Al4 Ba1 O7 (space group C2/c, monoclinic) by ML-r2SCAN -> rigidity modulus 49 GPa